Machine-learning estimates, not calculations

Pm-3n Nb3Sn (110) on top of I-42d AgInTe2 (110) / ML-estimated r2SCAN+rVV10 (remark: this method failed a lab check: work of separation) / work of separation (WoS) 2.43 J/m²
Pmmn Ag3Sn (001) on top of Pm-3m FeNi3 (111) / ML-estimated r2SCAN+rVV10 / work of separation (WoS) 2.61 J/m²
P-42_1c Pd4Se (001) on top of Fd-3m Bi2Ir2O7 (100) / ML-estimated r2SCAN+rVV10 / work of separation (WoS) 2.3 J/m²
C2/m Ta2Te3(20-1) on Pm-3n Nb3Au(100) / ML-estimated r2SCAN+rVV10 / work of separation (WoS) 1.73 J/m²